# Predictions of a model fitted to DFT for real and hypothetical materials (not calculations)

hexagonal Cd(SH)Br (P6_3mc); ML-r2SCAN+rVV10; effective mass of electrons 0.29 mₑ
monoclinic SrVP2WO11 (Cc); ML-r2SCAN+U; effective mass of electrons 4.7 mₑ
orthorhombic potassium beryllium oxalate (Pnma); ML-r2SCAN; effective mass of electrons 9.2 mₑ
CaTaPtRhO7 (C2/m); ML-r2SCAN; effective mass of electrons 2.02 mₑ
hexagonal CaAl2Te4 (P6_3/m); ML-r2SCAN+rVV10; effective mass of electrons 0.43 mₑ
Fr4TiS4 (P21/c); ML-r2SCAN+rVV10; effective mass of electrons 2.71 mₑ
monoclinic C7H7LiO4 (P2_1/c); ML-r2SCAN+rVV10; effective mass of electrons 5.7 mₑ
Li2Ca(SO4)2·4H2O (P21/c); ML-r2SCAN; effective mass of electrons 0.56 mₑ
monoclinic ZnMnCr2O8 (C2); ML-r2SCAN+U; effective mass of electrons 4.1 mₑ
monoclinic K3Sr2USe6 (C2/m); ML-r2SCAN+rVV10; effective mass of electrons 7.7 mₑ
CaW3AuIO15 (Pna21); ML-r2SCAN; effective mass of electrons 1.69 mₑ
Na10Np2SnPtO16 (P21); ML-r2SCAN; effective mass of electrons 37 mₑ
LaCrO4F (C2/m); ML-r2SCAN; effective mass of electrons 3.0 mₑ
C6H8Cl2S2Pd (P2/c); ML-r2SCAN+rVV10; effective mass of electrons 3.9 mₑ
trigonal CsTiAtO6 (P312); ML-r2SCAN; effective mass of electrons 0.93 mₑ
triclinic C26H22O10 (P-1); ML-r2SCAN+rVV10; effective mass of electrons 5.9 mₑ
trigonal La18InSn4VO36 (P3); ML-r2SCAN; effective mass of electrons 6.0 mₑ
monoclinic Be5Zn6Cd3Sb4P12 (Pc); ML-HSE06 with spin-orbit coupling where it matters, over all directions; effective mass of electrons 0.36 mₑ
monoclinic ordered Ba1.75Sr1.25MoN4 (P2_1); ML-r2SCAN; effective mass of electrons 1.48 mₑ
orthorhombic K5OBr2Cl (Immm); ML-r2SCAN+rVV10; effective mass of electrons 0.46 mₑ
monoclinic CaBeTeO4 (C2/m); ML-r2SCAN; effective mass of electrons 1.26 mₑ
Cs2CdGeTe4 (C2); ML-r2SCAN+rVV10; effective mass of electrons 0.67 mₑ
orthorhombic thallium thiocyanate (Pbcm); ML-r2SCAN; effective mass of electrons 0.57 mₑ
tetragonal Li3LuTeAt6Pb (P4mm); ML-r2SCAN+rVV10; effective mass of electrons 0.38 mₑ
monoclinic K2CeNiO4 (P2/m); ML-r2SCAN; effective mass of electrons 25.4 mₑ
Rb3Ga5Pd2F26 (P4/mbm); ML-r2SCAN; effective mass of electrons 6.7 mₑ
orthorhombic HgGa2GeN4 (Pmn2_1); ML-HSE06 with spin-orbit coupling where it matters, over all directions; effective mass of electrons 0.158 mₑ
trigonal Cs2KMnH6 (P3m1); ML-r2SCAN; effective mass of electrons 2.36 mₑ
triclinic C16H14As2O2Mo (P-1); ML-r2SCAN+rVV10; effective mass of electrons 6.9 mₑ
orthorhombic AgCu3O2 (Cmce); ML-r2SCAN+U; effective mass of electrons 1.12 mₑ
triclinic copper(II) triflate (P-1); ML-r2SCAN+rVV10; effective mass of electrons 29 mₑ
C13H9N5O5Zn (C2/c); ML-r2SCAN+rVV10; effective mass of electrons 7.4 mₑ